Surrogate-model predictions

Calculations on the Nb–Zr complex (Nb_{Mo}–Zr_{Mo}) in 2H-molybdenum(IV) sulfide [P63/mmc, #194] with ML-estimated HSE06 hybrid DFT yield an E_bind ((Nb_{Mo}-Zr_{Mo})^-2 from Nb_{Mo}^-1 + Zr_{Mo}^-2 + h⁺, energy released on pairing) of -0.39 eV.
Calculations on the As–Na complex (As_{Si}–Na_{i}) in alpha-quartz silicon dioxide [P3221, #154] with surrogate HSE06 hybrid DFT yield an E_bind (Fermi energy at the conduction band edge, energy released on pairing) of 0.82 eV.
Calculations on the Cu–Li complex (Cu_{i}–Li_{i}) in hexagonal germanium oxide with ML-predicted HSE06 hybrid DFT yield an E_bind ((Cu_{i}-Li_{i})^+3 from Cu_{i}^+2 + Li_{i}^+1, energy released on pairing) of -1.06 eV.
With estimated r2SCAN meta-GGA, we obtain for interstitial As diffusion in tetragonal zirconium oxide (singly negative) a migration barrier of 0.99 eV.
Calculations on the F–Na complex (F_{O}–Na_{i}) in hexagonal lanthanum(III) oxide with ML-predicted HSE06 hybrid DFT (remark: shallow levels aren't counted) yield a (0/-2) thermodynamic transition level below the conduction band edge of 0.15 eV.
With ML-estimated HSE06 hybrid DFT, we obtain for As on O's site next to interstitial K in ZrSiO4 [I41/amd] (remark: shallow levels aren't counted) a (+1/0) thermodynamic transition level above the valence band edge of 2.58 eV.
Calculations on the S–Fe complex (S_{O}–Fe_{i}) in monoclinic hafnium dioxide [P21/c, #14] with surrogate HSE06 hybrid DFT yield an E_bind ((S_{O}-Fe_{i})^+2 from S_{O}^0 + Fe_{i}^+2, energy released on pairing) of 0.68 eV.
With ML-HSE06 hybrid DFT, we obtain for the La–Re complex (La_{In}–Re_{In}) in bixbyite indium sesquioxide [Ia-3, #206] an E_bind ((La_{In}-Re_{In})^+1 from La_{In}^0 + Re_{In}^+1, energy released on pairing) of 0.24 eV.
Calculations on interstitial Mo diffusion in wurtzite beryllia (singly positive) with surrogate r2SCAN meta-GGA yield a migration barrier of 1.89 eV.
Calculations on the Fe–Lu complex (Fe_{Mg}–Lu_{Mg}) in magnesia with surrogate HSE06 hybrid DFT yield an E_bind ((Fe_{Mg}-Lu_{Mg})^+2 from Fe_{Mg}^+1 + Lu_{Mg}^+1, energy released on pairing) of -0.4 eV.
With surrogate HSE06 hybrid DFT, we obtain for interstitial Al diffusion in tetragonal strontium titanium oxide (triply positive) a migration barrier of 0.85 eV.
Calculations on the Sr–O complex (Sr_{Si}–O_{i}) in β-silicon nitride with ML-predicted HSE06 hybrid DFT yield an E_bind ((Sr_{Si}-O_{i})^-4 from Sr_{Si}^-2 + O_{i}^-2, energy released on pairing) of -0.96 eV.
Calculations on interstitial F next to interstitial N in ceria (CeO2) [Fm-3m] with surrogate HSE06 hybrid DFT (remark: shallow levels aren't counted) yield a (0/-2) thermodynamic transition level below the conduction band edge of 1.14 eV.
With estimated r2SCAN meta-GGA, we obtain for vacancy-mediated Re diffusion on the Zn sublattice in zinc blende ZnS (singly negative) a migration barrier of 1.97 eV.
Calculations on the Mg–Si complex (Mg_{Hf}–Si_{Zr}) in HZO [Pc, #7] (ordered mixed crystal) with ML-HSE06 hybrid DFT yield an E_bind ((Mg_{Hf}-Si_{Zr})^-2 from Mg_{Hf}^-2 + Si_{Zr}^0, energy released on pairing) of 0.46 eV.
Calculations on Re on Ga's site next to S on N's site in wurtzite GaN [P63mc] with ML-predicted HSE06 hybrid DFT yield an E_bind ((Re_{Ga}-S_{N})^+3 from Re_{Ga}^+2 + S_{N}^+1, energy released on pairing) of -1.27 eV.
Calculations on the C–Li complex (C_{O}–Li_{i}) in rhombohedral lanthanum aluminum oxide with ML-HSE06 hybrid DFT yield an E_bind (neutral pair from neutral constituents, energy released on pairing) of 2.95 eV.
Calculations on the Mg–Cr complex (Mg_{B}–Cr_{i}) in boron nitride [F-43m, #216] with surrogate HSE06 hybrid DFT (remark: shallow levels aren't counted) yield a (0/-1) thermodynamic transition level above the valence band edge of 5.06 eV.
With estimated HSE06 hybrid DFT, we obtain for the Ba–P complex (Ba_{W}–P_{W}) in 2H-tungsten disulphide [P63/mmc, #194] an E_bind ((Ba_{W}-P_{W})^-1 from Ba_{W}^0 + P_{W}^-1, energy released on pairing) of 1.21 eV.
With ML-HSE06 hybrid DFT, we obtain for Li on In's site next to Si on Zn's site in InGaZnO4 [P2/m] (an ordered alloy) an E_bind (neutral pair from neutral constituents, energy released on pairing) of 5.56 eV.
With estimated HSE06 hybrid DFT, we obtain for the N–Cu complex (N_{Ge}–Cu_{i}) in germanium an E_bind ((N_{Ge}-Cu_{i})^0 from N_{Ge}^-1 + Cu_{i}^+1, energy released on pairing) of 1.11 eV.
Calculations on As on Si's site next to interstitial Co in zinc-blende SiGe [F-43m] (an ordered alloy) with ML-estimated HSE06 hybrid DFT yield an E_bind ((As_{Si}-Co_{i})^+1 from As_{Si}^+1 + Co_{i}^0, energy released on pairing) of 0.02 eV.
With surrogate HSE06 hybrid DFT, we obtain for the Ge–Sr complex (Ge_{B}–Sr_{B}) in cubic boron arsenide [F-43m, #216] an E_bind ((Ge_{B}-Sr_{B})^+2 from Ge_{B}^+1 + Sr_{B}^+1, energy released on pairing) of -0.17 eV.
With estimated HSE06 hybrid DFT, we obtain for Zr on Ti's site next to interstitial N in rutile TiO2 [P42/mnm] an E_bind ((Zr_{Ti}-N_{i})^+3 from Zr_{Ti}^0 + N_{i}^+3, energy released on pairing) of 0.06 eV.